Surrogate-model predictions

surrogate r2SCAN+rVV10 predicts that cubic Fe₄N(111)/tetragonal FePt(101) has a W_sep of 5.08 J m⁻².
surrogate r2SCAN+rVV10 predicts that P42/mnm CrO2(101) on Pmmn Cu3Al(100) has a W_sep of 2.51 J m⁻².
surrogate r2SCAN+rVV10 gives NaCl-type InTe(100)/tetragonal BaAu₂O₄(101) (remark: this method failed a lab check: work of separation) a W_sep of 0.89 J m⁻².
surrogate r2SCAN+rVV10 predicts that Fm-3m Ir(111) on Fm-3m Co2MnGe(111) has a W_sep of 4.99 J m⁻².
surrogate r2SCAN+rVV10 gives B2 TbZn(100)/cubic GaAs(110) (remark: this method failed a lab check: work of separation) a W_sep of 2.24 J m⁻².
surrogate r2SCAN+rVV10 gives monoclinic Pt₆Si₅(001)/tetragonal FePt(101) a W_sep of 3.81 J m⁻².
surrogate r2SCAN+rVV10 gives Pnnm CuSe2(101) on Pm-3m NbIr3(100) a W_sep of 3.38 J m⁻².
surrogate r2SCAN+rVV10 gives B1 LaBi(100)/trigonal ZrTe₂(0001) a W_sep of 0.61 J m⁻².
surrogate r2SCAN+rVV10 predicts that β-Mn-type Mo₃Al₂C(100)/cubic Ir(111) has a W_sep of 4.77 J m⁻².
surrogate r2SCAN+rVV10 gives cubic ZrRu(100)/tetragonal TiAlN₂(001) [rock salt (100)] a W_sep of 3.67 J m⁻².
surrogate r2SCAN+rVV10 predicts that I41md TaAs(103) on P213 PdGa(100) has a W_sep of 1.76 J m⁻².
surrogate r2SCAN+rVV10 predicts that delafossite PtCoO₂(011̄2)/cubic TiNiSn(110) (remark: this method failed a lab check: work of separation) has a W_sep of 3.47 J m⁻².
surrogate r2SCAN+rVV10 predicts that face-centered cubic Pt(111)/orthorhombic Cu₂GeTe₃(010) has a W_sep of 1.95 J m⁻².
surrogate r2SCAN+rVV10 predicts that orthorhombic Ag₂GeS₃(110)/orthorhombic CaSO₄(100) has a W_sep of 0.29 J m⁻².
surrogate r2SCAN+rVV10 gives orthorhombic ZrPtGe(100)/orthorhombic K₂Se₃(010) (remark: this method failed a lab check: work of separation) a W_sep of 3.32 J m⁻².
surrogate r2SCAN+rVV10 gives I4/m Ti4O5(101) on Im-3m Li(110) a W_sep of 2.02 J m⁻².
surrogate r2SCAN+rVV10 gives cubic LaNi₂(110)/inverse perovskite K₃AuO(110) (remark: this method failed a lab check: work of separation) a W_sep of 1.63 J m⁻².
surrogate r2SCAN+rVV10 gives antifluorite Rh₂P(100)/trigonal Sm₂O₂S(011̄1) (remark: this method failed a lab check: work of separation) a W_sep of 1.82 J m⁻².
surrogate r2SCAN+rVV10 gives hexagonal GaN(0001)A/monoclinic Ag₂SiS₃(101̄) a W_sep of 0.93 J m⁻².
surrogate r2SCAN+rVV10 predicts that orthorhombic YSi(001)/tetragonal SnO₂(100) (remark: this method failed a lab check: work of separation) has a W_sep of 2.04 J m⁻².
surrogate r2SCAN+rVV10 gives MgCu2-type HfMo₂(100)/monoclinic BiO₂(100) (remark: this method failed a lab check: work of separation) a W_sep of 6.82 J m⁻².
surrogate r2SCAN+rVV10 gives body-centered cubic Nb(100)/tetragonal MnPd(001) a W_sep of 4.06 J m⁻².
surrogate r2SCAN+rVV10 predicts that Fm-3m Pb(110) on Pnnm Pd2B(101) has a W_sep of 2 J m⁻².
surrogate r2SCAN+rVV10 predicts that hexagonal Zn(0001)/hexagonal WS₂(0001) (remark: this method failed a lab check: work of separation) has a W_sep of 0.38 J m⁻².
surrogate r2SCAN+rVV10 gives P63mc CuI(10-10) on I41/a SrMoO4(101) a W_sep of 0.22 J m⁻².
surrogate r2SCAN+rVV10 gives hexagonal NbB₂(101̄1)/hexagonal Tc(101̄1) a W_sep of 4.72 J m⁻².
surrogate r2SCAN+rVV10 predicts that trigonal Nd₂O₂Se(0001)/rhombohedral KLaTe₂(0001) has a W_sep of 0.21 J m⁻².
surrogate r2SCAN+rVV10 gives P6/mmm TaB2(10-11) on Pm-3m LaPb3(110) a W_sep of 1.7 J m⁻².
surrogate r2SCAN+rVV10 gives cubic Laves phase YRh₂(100)/orthorhombic Ca₂Sn(001) (remark: this method failed a lab check: work of separation) a W_sep of 2.11 J m⁻².
surrogate r2SCAN+rVV10 predicts that TaN(112̄0) (P6̄2m)/orthorhombic SnS(100) (remark: this method failed a lab check: work of separation) has a W_sep of 0.56 J m⁻².
surrogate r2SCAN+rVV10 predicts that Cmcm NaAlF4(010) on P21/c Mg3P2O8(011) has a W_sep of 0.48 J m⁻².
surrogate r2SCAN+rVV10 gives CrB-type NiB(110)/D8m W₅Si₃(100) a W_sep of 3.4 J m⁻².